Estimates, from a fitted model

compound | ML-estimated φ [eV]
Mn2O 4.04
CaGa4 3.82
Pd3Te8 (R-3, no. 148) 4.88
Mg1.94In0.06Si 4.25
HfPd0.7735Pt0.1365 4.11
Cu11Si (Immm) 4.60
W2.7Au0.3Te 4.64
HgCoO2 5.20
Cs2Se 2.35
Si0.8Mn0.2 4.64
S0.99Se0.01 5.10
Se3Rh2 (R-3, no. 148) 5.17
SrH5C3N4Cl 4.84
Ba2Br (R-3m) 2.35
Zn0.74Sn1.26N2 4.72
Zr0.1Mo0.9C 4.70